{"formula": "MgTlRbBr6", "sg": "P312", "xc": "ML-r2SCAN+rVV10 shifted to the HSE06 gap", "optical anisotropy Δn in the long-wavelength limit": 0.04}
{"formula": "Ga6ZnRbKS10", "sg": "C2/c", "xc": "ML-r2SCAN+rVV10 shifted to the HSE06 gap", "optical anisotropy Δn in the long-wavelength limit": 0.05}
{"formula": "TiCs2GeF12", "sg": "P-1", "xc": "ML-r2SCAN shifted to the HSE06 gap", "optical anisotropy Δn in the long-wavelength limit": 0.05}
{"formula": "AsP2Au3Se12", "sg": "C2", "xc": "ML-r2SCAN+rVV10 shifted to the HSE06 gap", "optical anisotropy Δn in the long-wavelength limit": 0.5}
{"formula": "Y2LiKS5", "sg": "I4/mcm", "xc": "ML-r2SCAN shifted to the HSE06 gap", "optical anisotropy Δn in the long-wavelength limit": 0.15}
{"formula": "VTl5S4F2", "sg": "Amm2", "xc": "ML-r2SCAN shifted to the HSE06 gap", "optical anisotropy Δn in the long-wavelength limit": 0.12}
{"formula": "Ag3Na3Sb2", "sg": "R-3m", "xc": "ML-r2SCAN shifted to the HSE06 gap", "optical anisotropy Δn in the long-wavelength limit": 0.3}
{"formula": "TlNa2Rb3Br6", "sg": "C2/m", "xc": "ML-r2SCAN+rVV10 shifted to the HSE06 gap", "optical anisotropy Δn in the long-wavelength limit": 0.015}
{"formula": "Tl2AlTe3Br2Cl", "sg": "P21", "xc": "ML-r2SCAN+rVV10 shifted to the HSE06 gap", "optical anisotropy Δn in the long-wavelength limit": 0.3}
{"formula": "ClInF6", "sg": "C2/m", "xc": "ML-r2SCAN+rVV10 shifted to the HSE06 gap", "optical anisotropy Δn in the long-wavelength limit": 0.26}
{"formula": "Sr2PoO", "sg": "P-4n2", "xc": "ML-r2SCAN+rVV10 shifted to the HSE06 gap", "optical anisotropy Δn in the long-wavelength limit": 0.07}
{"formula": "La3Se4O12F", "sg": "P63mc", "xc": "ML-r2SCAN shifted to the HSE06 gap", "optical anisotropy Δn in the long-wavelength limit": 0.022}